Approximate values: calculated results with some random noise added.

For monolayer ZrSe2 on MoSi2(110) (remark: this method failed a lab check: a barrier's change between two contacts, against spectra), the n-SBH at the approximate r2SCAN+rVV10 with HSE06 band edges level of theory is about 0.34 eV.
The n-SBH for a NbIr contact on Ge (111) (remark: this method failed its lab check), according to approximate r2SCAN with HSE06 band edges, is 1.01 eV.
As for RhTe<sub>2</sub>/PdSe<sub>2</sub> monolayer (remark: this method failed a lab check: a barrier's change between two contacts, against spectra), the n-SBH with approximate r2SCAN+rVV10 with HSE06 band edges comes out at about 1.61 eV.
The value we adopt for the approximate r2SCAN+rVV10 with HSE06 band edges n-SBH of P-31c Ti6O(0001) on F-43m CdSe(111)A (remark: this method failed a lab check: a barrier's change between two metals on one substrate) is about -0.43 eV.
